Estimated by a model fitted to DFT

surrogate HSE06 run on 3C-SiC, V(Si)-mediated Zn(Si) diffusion, q=+2 finished: migration barrier = 5.26 eV